KZr₂W₂Bi₃ in P3m1, No. 156 by ML-DFT-r2SCAN => formation energy -0.17 eV per atom